Sc2ZrO5 [Cmcm] / ML-r²SCAN / shear-wave speed c_s 4.01 km/s
SnNiSi [P-62m] / ML-r²SCAN / shear-wave speed c_s 2.38 km/s
FeCo2P2Rh [Pmc2_1] / ML-r²SCAN / shear-wave speed c_s 3.43 km/s
CaGdFeSO6 [Pc] / ML-r2SCAN+U / shear-wave speed c_s 3.33 km/s
AgPO2F2 [C2/c] / ML-r²SCAN / shear-wave speed c_s 1.39 km/s
K3LaAs2S8 [C2/c] / ML-r2SCAN+rVV10 / shear-wave speed c_s 1.87 km/s
Ca5Al6Si10 [I4] / ML-r²SCAN / shear-wave speed c_s 3.91 km/s
La6CoTe3S2 [C2/m] / ML-r2SCAN+rVV10 / shear-wave speed c_s 2.28 km/s
BaPdBi [P6_3/mmc] / ML-r2SCAN+rVV10 / shear-wave speed c_s 1.49 km/s
Ag3VIn3O8 [P-1] / ML-r²SCAN / shear-wave speed c_s 2.20 km/s
Ag2O [Fm-3m] / ML-r²SCAN / shear-wave speed c_s 1.196 km/s
Mo2CuO3(SO4) [C2/c] / ML-r²SCAN / shear-wave speed c_s 2.87 km/s